Estimated by a model fitted to DFT

surrogate r2SCAN+rVV10 gives Fm-3m InTe(100) on Fd-3m TiW(100) [bcc (100)] a work of interfacial separation of 2.51 J m-2. surrogate r2SCAN+rVV10 gives C2/m CoGe(110) on Cmcm NiB(010) a work of interfacial separation of 3.29 J m-2. surrogate r2SCAN+rVV10 predicts that I4/mmm ZrAl3(101) on Pm-3m NdHg(110) has a work of interfacial separation of 2.17 J m-2. surrogate r2SCAN+rVV10 gives Fd-3m NdMg2(111) on P63mc GaN(0001)B (remark: this method failed a lab check: work of separation) a work of interfacial separation of 3.62 J m-2. surrogate r2SCAN+rVV10 predicts that a film of cubic CdSe (110) on cubic ScPtSb (100) has a work of interfacial separation of 0.89 J m-2. surrogate r2SCAN+rVV10 gives a film of orthorhombic Li2PdO2 (001) on orthorhombic Ca2Ge (100) a work of interfacial separation of 1.17 J m-2. surrogate r2SCAN+rVV10 gives Pm-3m FeCo(110) on P63/mcm Hf5Ge3(10-10) a work of interfacial separation of 4.4 J m-2. surrogate r2SCAN+rVV10 predicts that a film of MgCu2-type NdPt2 (110) on hexagonal ZnO (11-20) (remark: this method failed a lab check: work of separation) has a work of interfacial separation of 2.28 J m-2. surrogate r2SCAN+rVV10 gives a film of antifluorite Ir2P (111) on monoclinic PbTi3O7 (001) (remark: this method failed a lab check: work of separation) a work of interfacial separation of 1.3 J m-2. surrogate r2SCAN+rVV10 gives P6222 NbGe2(0001) on P-3m1 Ni2In3(0001) a work of interfacial separation of 2.01 J m-2. surrogate r2SCAN+rVV10 predicts that a film of CsCl-type TiTc (111) on orthorhombic GeS (100) (remark: this method failed a lab check: work of separation) has a work of interfacial separation of 3.56 J m-2. surrogate r2SCAN+rVV10 gives a film of orthorhombic PtGe (001) on cubic antiperovskite K3OI (100) (remark: this method failed a lab check: work of separation) a work of interfacial separation of 1.63 J m-2.